compound & symmetry & case & method & remark & trap level Et − Ev (+1/0) [eV] \\
\hline
La3AuSnS7 & P63 & interstitial La & ML-r2SCAN+rVV10 with HSE06 band edges & further charges may be stable & 2.22 \\